Estimated by a model fitted to DFT

[estimated r2SCAN+rVV10] ThGe(100)/ZrTe(10-10): work of separation = 0.84 J/m^2
[estimated r2SCAN+rVV10] TiGa3(101)/K(110): work of separation = 1.12 J/m^2
[estimated r2SCAN+rVV10] In(101)/Pt(100): work of separation = 3.86 J/m^2
[estimated r2SCAN+rVV10] Pm-3m Ti3InN(100) on Fdd2 Ba3P4(100) (remark: this method failed a lab check: work of separation): work of separation = 2.55 J/m^2